According to ML-r2SCAN+U, AlAg2Bi3O7 [C2/m] has a bulk modulus of 62 GPa.